Estimates, from a fitted model

ML-estimated elastic stiffness constant C11 [GPa]
Nb-Mo compound Nb0.33Mo0.67: 350
Mo5GeC2: 430
NdSb12Rh4: 170
K6CoCl8: 34